Estimates, from a fitted model

For each compound: ML-estimated formation enthalpy [eV/atom]; ML-estimated mean atomic volume [Å³]; ML-estimated Debye temperature Θ_D [K]; ML-estimated highest phonon frequency [meV]; ML-estimated melting point [kelvin]
MgH₂CI₂O₂ -1.14 19.50 182 380 637
AsCl3O -0.81 24.6 164 107 288
SrS₃ -1.27 22.6 286 58.5 1068
Er3Pt4 -1.21 19.68 223 24.6 1998
V₃Ni -0.16 13.01 484 40.5 1689
CaP -1.23 24.3 409 51.7 1697
NbZr₂O₆ -3.43 11.60 552 97.7 2430
Ga₁₂Bi -0.04 19.90 216 24.5 438
CsPrMo₂S₈ -1.05 27.1 188 63.6 1181
LaTl5 -0.26 28.3 123 14.4 931
TlNiO₂ -0.99 13.39 245 72.6 1357
Cs₆Li₂Te₁₅Pb₂Pt₃ -0.69 35.6 136 31.0 950
Ag₃B₃WO₉ -1.79 11.82 273 183 966
GaBrO -1.71 20.9 230 95.4 998
Pt(BH4)2 -0.04 9.69 232 373 408
SrBr₂O₆ -0.82 16.37 257 103 776
CsGe₂BO₆ (I4₁/acd) -2.22 14.21 407 146 1353
CdHCl -0.62 19.46 175 186 473
LuZn₄ -0.34 17.31 295 28.7 1165
Zn₀.₈Cu₀.₂MoO₄ -1.89 13.29 365 117 1291
PdI₈Rh₂ -0.31 33.0 122 27.7 672
NaPS₂F₂ -1.69 19.65 230 99.0 524
CdHBrO -1.17 16.22 217 236 876
PrAs₂ -1.13 23.9 280 28.7 1635
Cd₂N₆ 0.53 14.73 237 251 659
HoBiO₃ -2.54 15.08 288 75.9 1692
Ba₃Al₂(GeO₄)₃ -2.87 14.82 416 113 1804
Sc₃NiGe₃ -0.89 17.56 418 39.7 1733
La₂N₂O₂ -2.41 15.05 371 125 1765
Ba₃Ga₂Cl₂O₅ -2.76 19.43 292 91.3 1552
V₂S₅ -0.83 18.28 326 67.9 1072
CeTmPb₃ -0.61 28.6 154 19.2 1423